{"formula": "SrTm₂O₄", "sg": "#62", "xc": "ML-DFT-r2SCAN", "average linear thermal expansivity at T = 300 K [10⁻⁶/K]": 9.5}
{"formula": "LaFeO₃(001)", "sg": "#99", "case": "from the bulk band edges", "xc": "ML-DFT-HSE06", "ionization potential (IP) [eV]": 5.55}